{"compound": "Hf(0001) contact to ML SnS", "method": "ML-r2SCAN+rVV10", "unrelaxed work of adhesion [J m-2]": 4.50}
{"compound": "CaZn(101) surface", "space_group": "No. 62", "method": "an ML model of the study of adsorption in HSE06+D4 (starting from r2SCAN's structures)", "H* adsorption energy ΔE_ads (hybrid DFT, HSE06+D4) [eV]": -0.67}
{"compound": "bcc Mo(100)/B2 TbMg(100) junction", "method": "ML-r2SCAN+rVV10", "remark": "this method failed a lab check", "work of separation per unit area [J m-2]": 3.36}
{"compound": "LaSF", "space_group": "No. 194", "method": "ML-HSE", "high-frequency relative permittivity": 4.76}